Estimates from a network trained on simulations for real and hypothetical materials:

TlF4 (space group Fdd2) / ML-PBEsol+U / maximum e33 over all directions 0.31 C/m2
BaTi(SO4)3 (space group R3c) / ML-DFT (r2SCAN) / maximum e33 over all directions 0.18 C/m2
Sr(NbO)2(PO4)2 (space group Fdd2) / ML-r2SCAN+U and HSE06 / maximum e33 over all directions 0.66 C/m2
C₁₃H₁₂N₂O₄ (space group P2₁) / ML-DFT (r2SCAN) / maximum e33 over all directions 0.09 C/m2